crystal & space group & theory & predicted Eg (direct) [eV] \\
\hline
NaAuAlBS4 & Pc, #7 & ML-HSE06 hybrid DFT & 3.42 \\
SrAsON & Pmc21 & ML-r²SCAN+rVV10 & 2.07 \\
LaCeH2S2 & P-6m2 & ML-r2SCAN meta-GGA & 0.41 \\
cesium niobate & P-43m, #215 & ML-PBE0 & 5.88 \\
Mg(CH5N3)6(AlH4)2 & R-3, #148 & ML-r²SCAN+rVV10 & 4.84 \\
FeSnBr7 & P1 & ML-r²SCAN+U+rVV10 & 1.88 \\
LaScTeO6 & C2/m, #12 & ML-HSE06 hybrid DFT & 5.25 \\
Mg2O(SO4) & C2/m, #12 & ML-GW (G0W0 from r²SCAN) & 8.26 \\